ML-r²SCAN+rVV10 shifted to the HSE06 gap predicts that TaCl$_{2}$F$_{2}$ [Immm, #71] has a threshold energy for direct absorption of 10 per micrometer of 4.28 eV.
ML-r²SCAN predicts that a Ba$_{4}$LuTa$_{2}$AlO$_{12}$(011) slab [Pm, #6] has an occupied surface-state level above the bulk VBM of 0.461 eV.
ML-r²SCAN predicts that La3In2Ga2 [Fmmm] has an electronic density of states at the Fermi level N(E$_{F}$) of 0.581 per eV per atom.
ML-r²SCAN gives Y2Au4SnSi3 [P-4m2] a stiffness coefficient c$_{66}$ of 33.1 GPa.
ML-r²SCAN gives LiB$_{2}$PN$_{4}$ [I$\bar{4}$2m, #121] a polaron binding energy for holes of 164 meV.
ML-r²SCAN predicts that CeRu₃C (cerium ruthenium carbide) [Pmm2] has an imaginary part of the dielectric constant due to interband transitions at 1.25 eV of 36.6.
ML-r²SCAN predicts that Y$_{2}$Mg$_{3}$Ni$_{2}$ [C2/m, #12] has an absorptive part ε$_{2}$ of the interband dielectric function averaged from 800 to 2500 nm of 40.0.
ML-r²SCAN+U gives Mn$_{2}$Fe$_{3}$NiF$_{12}$ [C2/c, #15] an estimated smallest valence-to-conduction band separation at the same k-point of 2.51 eV.
ML-r²SCAN+rVV10 gives Al$_{2}$TeO$_{2}$ [I4$_{1}$md, #109] (temperature: 300 K) a 50% thermal conductivity accumulation frequency of 46.6 cm⁻¹.
ML-r²SCAN with spin–orbit coupling predicts that LiI$_{11}$ [C2, #5] has a spin splitting ΔE$_{VB}$ of 8.02 meV.
ML-r²SCAN predicts that LiRuO$_{4}$ [I4$_{1}$/a, #88] has an energy width of the spin-wave spectrum of 92 meV.
ML-r²SCAN predicts that NbIr$_{4}$Sn$_{3}$ [P4/mmm, #123] has a position of the reflectivity dip of 545 nm.
ML-r²SCAN predicts that Y$_{5}$Fe$_{3}$Si$_{3}$W$_{4}$C$_{6}$ [Pm, #6] has a resistivity–mean free path product (ρλ) of 46.6 ×10⁻¹⁶ Ω m².
ML-r²SCAN gives Cu2PtMo [F-43m] a R(633 nm) of 61.7 %.
ML-r²SCAN+rVV10 predicts that Tl5Bi6 [Immm] has an imaginary part of the dielectric constant due to interband transitions at 0.5 eV of 114.
ML-r²SCAN predicts that Y2BeTiO6 [R-3] has a valence-band hole effective mass within the ab plane of 2.06 m_e.